Neural-network predictions for known or invented materials.

compound; symmetry; method; electron band mass [m_0]
rhombohedral Ga2MgSe2Br2; R-3m; ML-r2SCAN+rVV10; 0.261
monoclinic CrBiSe3; P2_1/m; ML-r2SCAN+rVV10; 0.81
triclinic PbOsAgKCl8; P-1; ML-r2SCAN+rVV10; 10.4
orthorhombic TiScLiCs4F12; Pmm2; ML-r²SCAN; 48